Fe2CrLi15N9 in P63/mmc / ML-r2SCAN / static ε_r 12.1
Al4GeO8 in C2/m / ML-r2SCAN / static ε_r 8.1
V3Cs4PO12 in Cc / ML-r2SCAN / static ε_r 7.7
TaNa3SeS3 in R3m / ML-r2SCAN and r2SCAN+rVV10 / static ε_r 5.51
MnS (manganese sulfide) in Fm-3m / ML-r2SCAN+rVV10 and HSE06 / static ε_r 21.5
Rh5CuGa3Al3O18 in Pm / ML-r2SCAN and HSE06 / static ε_r 12.9
Ruddlesden–Popper Fe2La2SrO7 in I4/mmm / ML-r2SCAN+U and HSE06 / static ε_r 40.4
YAlWO6 in P321 / ML-r2SCAN / static ε_r 20.8
Be7Mn14HfCeF49 in I41/acd / ML-r2SCAN+U and HSE06 / static ε_r 7.8
Sr2ON2 in I41/amd / ML-r2SCAN / static ε_r 18.3
SrMnPt6O12 in P2/m / ML-r2SCAN+U and PBEsol+U / static ε_r 17.0
Co4O3 in I41/amd / ML-PBEsol+U / static ε_r 14.8
Co2K2O5 in Pbam / ML-r2SCAN+U and HSE06 / static ε_r 9.3
Ta4AlAu3O16 in Cmc21 / ML-r2SCAN / static ε_r 25.4
Mg7Sr6H26 in C2/m / ML-r2SCAN / static ε_r 13.6
TaScBa2Si2O10 in P-1 / ML-PBE0 / static ε_r 14.6
Mg3BN3 (magnesium boron nitride) in Cmcm / ML-r2SCAN / static ε_r 11.2
Os2NdLaO6 in P-1 / ML-r2SCAN+U, with HSE06's ε∞ / static ε_r 20.5
Cs4RbI5 in Immm / ML-r2SCAN and r2SCAN+rVV10 / static ε_r 5.21
YAcRb2F8 in P21/m / ML-r2SCAN / static ε_r 7.7
ZnCuK2F6 in P-1 / ML-r2SCAN and HSE06 / static ε_r 8.1
Bi2Sn3P2S11 in Pmmn / ML-r2SCAN and r2SCAN+rVV10 / static ε_r 31.2
Ga2InAs3 in Cc / ML-r2SCAN and r2SCAN+rVV10 / static ε_r 14.6
K3YBi2Te6 in C2/m / ML-r2SCAN and r2SCAN+rVV10 / static ε_r 22.0